Estimates from a network trained on simulations for known or invented materials.

ML-DFT (r2SCAN) run on tetragonal CaLa3SbTe5 [P4/mmm] finished: bulk modulus K = 49.3 GPa
ML-DFT (r2SCAN) run on orthorhombic Y2NiAl2 [Immm] finished: bulk modulus K = 78 GPa